## Au3Cr on amorphous ZrO2
ML-DFT (r2SCAN) results
remark: a learned potential made the glass
rigid work of separation: 1.3 J/m²

## crystalline Ti3NbN4 on amorphous Al2O3
ML-DFT (r2SCAN) results
remark: a learned potential made the glass
rigid work of separation: 1.2 J/m²

## amorphous ZrO₂/crystalline W₃Ti interface
ML-DFT (r2SCAN) results
remark: a learned potential made the glass
rigid work of separation: 3.7 J/m²

## amorphous Al₂O₃/largely disordered RuSr interface
ML-DFT (r2SCAN) results
remark: a learned potential made the glass
rigid work of separation: 3.2 J/m²

## amorphous HfSiO₄/Mn interface
ML-DFT (r2SCAN) results
remark: a learned potential made the glass
rigid work of separation: 1.6 J/m²

## amorphous Al₂O₃/crystalline TaC interface
ML-DFT (r2SCAN) results
remark: a learned potential made the glass
rigid work of separation: 1.4 J/m²

## crystalline Mo3Mg on amorphous ZrO2
ML-DFT (r2SCAN) results
remark: a learned potential made the glass
rigid work of separation: 2.7 J/m²

## amorphous SiO₂/IrZr interface
ML-DFT (r2SCAN) results
remark: a learned potential made the glass
rigid work of separation: 2.1 J/m²

## TcV on amorphous Al2O3
ML-DFT (r2SCAN) results
remark: a learned potential made the glass
rigid work of separation: 2.5 J/m²

## amorphous ZrO₂/largely disordered Sc₃Ni interface, with 2 interfacial O atoms per nm²
ML-DFT (r2SCAN) results
remark: a learned potential made the glass
rigid work of separation: 4.9 J/m²

## amorphous ZrO₂/NZr interface
ML-DFT (r2SCAN) results
remark: a learned potential made the glass
rigid work of separation: 2.8 J/m²

## amorphous Al₂O₃/Cu₃W interface, with 2 interfacial O atoms per nm²
ML-DFT (r2SCAN) results
remark: a learned potential made the glass
rigid work of separation: 1.8 J/m²

## crystalline Pd3OsC4 on amorphous HfO2
ML-DFT (r2SCAN) results
remark: a learned potential made the glass
rigid work of separation: 1.6 J/m²

## amorphous ZrO₂/W₃Ir interface
ML-DFT (r2SCAN) results
remark: a learned potential made the glass
rigid work of separation: 3.2 J/m²

## amorphous HfO₂/crystalline Lu₃Mg interface, with 4.5 interfacial O atoms per nm²
ML-DFT (r2SCAN) results
remark: a learned potential made the glass
rigid work of separation: 4.1 J/m²

## amorphous HfO₂/largely disordered Ti₃Tl interface, with 4.5 interfacial O atoms per nm²
ML-DFT (r2SCAN) results
remark: a learned potential made the glass
rigid work of separation: 3.5 J/m²

## amorphous HfO₂/AlIr interface, with 2 interfacial O atoms per nm²
ML-DFT (r2SCAN) results
remark: a learned potential made the glass
rigid work of separation: 3.5 J/m²

## crystalline ZrAlN2 on amorphous ZrO2
ML-DFT (r2SCAN) results
remark: a learned potential made the glass
rigid work of separation: 3.3 J/m²

## amorphous Al₂O₃/crystalline Hf₃WAl₄ interface, with 7 interfacial O atoms per nm²
ML-DFT (r2SCAN) results
remark: a learned potential made the glass
rigid work of separation: 2.3 J/m²

## amorphous Al₂O₃/crystalline Zr₃Ru interface, with 7 interfacial O atoms per nm²
ML-DFT (r2SCAN) results
remark: a learned potential made the glass
rigid work of separation: 2.8 J/m²

## crystalline Ni3Cu on amorphous Al2O3
ML-DFT (r2SCAN) results
remark: a learned potential made the glass
rigid work of separation: 1.2 J/m²

## amorphous HfO₂/Os₃Al interface, with 4.5 interfacial O atoms per nm²
ML-DFT (r2SCAN) results
remark: a learned potential made the glass
rigid work of separation: 3.0 J/m²

## WTi on amorphous ZrO2 with 2 O/nm² between them
ML-DFT (r2SCAN) results
remark: a learned potential made the glass
rigid work of separation: 4.1 J/m²

## amorphous ZrO₂/MnLa interface
ML-DFT (r2SCAN) results
remark: a learned potential made the glass
rigid work of separation: 3.3 J/m²